Surrogate-model predictions

C2/c LaNbO4(010) on Pna21 CdP2(100)
functional: estimated r²SCAN+rVV10
work of separation W$_{sep}$: 0.39 J m⁻²

P4/mmm FeNi(100) on Im-3m Ir3Ge7(110)
functional: estimated r²SCAN+rVV10
work of separation W$_{sep}$: 3.22 J m⁻²

Ta$_{5}$Ge$_{3}$(110) deposited on Ti$_{2}$AlN(0001)
functional: estimated r²SCAN+rVV10
work of separation W$_{sep}$: 4.96 J m⁻²

TiSe$_{2}$(0001) deposited on ZnTe(100)
functional: estimated r²SCAN+rVV10
remark: this method failed a lab check: work of separation
work of separation W$_{sep}$: 0.35 J m⁻²

Au(001) bonded to B-ended ReB$_{2}$(0001)
functional: estimated r²SCAN+rVV10
remark: this method has passed no lab check, and failed one on pairs that react
work of separation W$_{sep}$: 1.78 J m⁻²

As(0001) deposited on RuB$_{2}$(001)
functional: estimated r²SCAN+rVV10
work of separation W$_{sep}$: 1.64 J m⁻²

I-42m Cu2ZnGeSe4(101) on P63mc CuI(11-20)
functional: estimated r²SCAN+rVV10
work of separation W$_{sep}$: 0.41 J m⁻²

Pm-3m TbMg(100) on Fm-3m NiO(100)
functional: estimated r²SCAN+rVV10
remark: this method failed a lab check: work of separation
work of separation W$_{sep}$: 2.14 J m⁻²

Rh$_{2}$P(110) deposited on SiTe$_{2}$(0001)
functional: estimated r²SCAN+rVV10
work of separation W$_{sep}$: 1.49 J m⁻²

Pd$_{2}$Si(10$\bar{1}$0) deposited on Ra(110)
functional: estimated r²SCAN+rVV10
work of separation W$_{sep}$: 2.01 J m⁻²

Pnma PtSi(101) on R-3m KSmS2(0001)
functional: estimated r²SCAN+rVV10
remark: this method failed a lab check: work of separation
work of separation W$_{sep}$: 0.37 J m⁻²

SnO$_{2}$(110) deposited on SrCN$_{2}$(01$\bar{1}$2)
functional: estimated r²SCAN+rVV10
work of separation W$_{sep}$: 1.09 J m⁻²

HoMg(100) deposited on Ir$_{2}$Si(001)
functional: estimated r²SCAN+rVV10
work of separation W$_{sep}$: 4.11 J m⁻²

CoSi(110) deposited on Bi(01$\bar{1}$2)
functional: estimated r²SCAN+rVV10
work of separation W$_{sep}$: 1.23 J m⁻²

AgAlS$_{2}$(101) deposited on GaAs(100)
functional: estimated r²SCAN+rVV10
work of separation W$_{sep}$: 0.99 J m⁻²

V$_{3}$Sb(100) deposited on Bi$_{2}$MgO$_{6}$(100)
functional: estimated r²SCAN+rVV10
remark: this method failed a lab check: work of separation
work of separation W$_{sep}$: 6.11 J m⁻²